Estimates, from a fitted model

ML-estimated bandgap [electron volts]
Cl9 Pb2 Rb3 2.89
Bi1 Cs1 0.21
GeH5CI1.2Cl1.8N2 2.73
Al0.56In0.03Ga0.246B0.164N 4.71
Al0.9Ga0.1Bi2Te2BrCl4 1.38
LiZn2FeO4 2.57
Ni1 O6 S1 Sr2 (I4/m) 3.99
SnS1.64Se0.36 1.93
Cu0.2Ca1.8AlSbO6 (P21/c) 3.57
BaZnS0.5Se0.5F 2.94
PbTe0.41Se0.59 0.24
Cs6Bi3Pd2Br19 1.64
Al2 La6 S14 Sn1 2.61
Br3 Nd3 O6 W1 3.34
Ba0.99Sr0.01F2 10.52
In0.25Ho0.75AgSe2 1.59
As4 I2 S3 1.89
Br3 N1 Pr4 S3 3.02
Ni1 Pt2 Se3 (P-3m1) 0.30
Cs4CdI6 4.22
B2 Bi2 Mg1 O7 3.33
Ag2 Al1 Ga1 S4 3.00
Li0.49Na0.51AsSe2 1.54
CsO3 2.47
Bi2 O6 Rb1 Sb1 2.69
As2 Ge1 Se6 Tl2 1.32
Rb2 S4 Zn3 3.82
Cu1.82Zn0.18O 2.10
Cl1 Li6 O5 Ta1 5.20
K6PS5Br0.8I0.2 3.29
Nd0.7Gd0.3CoO3 1.31
Al1 Cu5 Se4 1.74